Approximate values: calculated results with some random noise added.

If you need the electron barrier from Hg0.125Cd0.875Te into CdS0.125Se0.125Te0.75 for the HgxCd1−xTe (x = 0.125)/CdS0.125Se0.125Te0.75 heterojunction (substrate: CdTe(001)), approximate HSE06 with spin–orbit coupling gives -0.03 eV.
With approximate DFT-r2SCAN, the 3D migration barrier for Cu migration by the interstitial mechanism in C (Fd-3m, diamond-cubic, charge +1) (remark: The lowest form's or the saddle's largest moves, in the smaller cell and then in HSE06, add up to over 0.8 Å, so HSE06's value is less sure) is 0.1 eV.
The approximate r²SCAN+rVV10 value of the work of separation (WoS) for Hf5Te4(110) on top of Sb2S3(100) (remark: this method failed a lab check: work of separation) is 0.75 J/m².
With approximate DFT-HSE06, the migration barrier E_m in the [0 0 1] direction for magnesium interstitial migration in tetragonal TiO2 (No. 136, rutile, doubly positive) is 0.01 eV.
Question: For a nearest-neighbor In_Ga–In_Ga pair in GaN, what is the complex binding energy (positive if bound) for E_F at the CBM in approximate DFT-HSE06? Answer: 0.22 eV.
For reference, the approximate DFT-HSE06 complex binding energy (positive if bound) for Sr_La′ + V_La′′ → (Sr_La–V_La)′′′ for Sr on La's site next to a vacancy of La in rhombohedral LaAlO3 (R-3c) is 0.05 eV.
Evaluating the electron barrier from β-AlGaO3 into β-Al1.25Ga0.75O3 for β-AlGaO3/β-Al1.25Ga0.75O3 on β-Ga2O3(010) with approximate dielectric-dependent hybrid with spin–orbit coupling gives 0.29 eV.
The approximate DFT-HSE06 functional places the complex binding energy (positive if bound) for neutral defects for a nearest-neighbor P_C–V_C pair in diamond (C) at about 8.20 eV.
Approximate HSE06 with spin–orbit coupling | Ga for Ge in plane 3 (site 5, with 2 Ge and 2 Si as neighbours) at a contact of amorphous Ti0.50(Si,Ge)0.50 on Si0.5Ge0.5, wide sample 7 | E_seg (bulk → site) | about -0.4 eV
The short answer is that the approximate DFT-HSE06 metastable transition level ε(0/+1) measured down from the CBM for Si on Zr's site next to a vacancy of O in monoclinic ZrO2 (P21/c) is 1.3 eV.
Density functional theory with approximate DFT-HSE06 puts the transition level ε(+1/+2) measured from the VBM for the La_Zr defect in monoclinic ordered Hf0.5Zr0.5O2 (No. 7, ordered mixed crystal) (remark: the host may rearrange around La_Zr(+1); the host may rearrange around La_Zr(+2)) at about 0.22 eV.
The approximate DFT-HSE06 number for the segregation energy relative to bulk germanium of Sn in place of Ge at the interface of GaAs on Ge(001) (1.55×10¹⁴ per cm²) is -0.16 eV.
Method: approximate DFT-HSE06; property: transition level ε(-4/-2) measured down from the CBM; structure: a nearest-neighbor P_Si–P_Si pair in beta-Si3N4 (remark: some electrons of P_Si–P_Si(-4) may be the host's own; P_Si–P_Si(-4) may not be converged); value: 0.81 eV.
